junction between β-Al<sub>0.5</sub>In<sub>0.25</sub>Ga<sub>1.25</sub>O<sub>3</sub> and β-Al<sub>0.5</sub>Ga<sub>1.5</sub>O<sub>3</sub>, (−201) orientation, at the in-plane lattice constant of β-Al<sub>1.25</sub>Ga<sub>0.75</sub>O<sub>3</sub> by an ML model of a dielectric-dependent hybrid with spin–orbit coupling (remark: this method failed a lab check) => conduction band offset (β-Al<sub>0.5</sub>Ga<sub>1.5</sub>O<sub>3</sub> relative to β-Al<sub>0.5</sub>In<sub>0.25</sub>Ga<sub>1.25</sub>O<sub>3</sub>) 0.17 eV
Sr0.5Pb0.5HfO3/La0.5Y0.5ScO3 on SrTiO3(001) by an ML model of a dielectric-dependent hybrid with spin–orbit coupling (remark: this method failed a lab check) => conduction band offset (La<sub>0.5</sub>Y<sub>0.5</sub>ScO<sub>3</sub> relative to Sr<sub>0.5</sub>Pb<sub>0.5</sub>HfO<sub>3</sub>) 1.71 eV
junction between YScO<sub>3</sub> and K<sub>0.5</sub>Ag<sub>0.5</sub>NbO<sub>3</sub>, (001) orientation, at the in-plane lattice constant of PbTiO<sub>3</sub> by an ML model of a dielectric-dependent hybrid with spin–orbit coupling (remark: this method failed a lab check) => conduction band offset (K<sub>0.5</sub>Ag<sub>0.5</sub>NbO<sub>3</sub> relative to YScO<sub>3</sub>) -3.63 eV
KNb0.25Sb0.75O3/Ba0.5Pb0.5SnO3 on LaScO3(001) by an ML model of a dielectric-dependent hybrid with spin–orbit coupling (remark: this method failed a lab check) => conduction band offset (Ba<sub>0.5</sub>Pb<sub>0.5</sub>SnO<sub>3</sub> relative to KNb<sub>0.25</sub>Sb<sub>0.75</sub>O<sub>3</sub>) 0.81 eV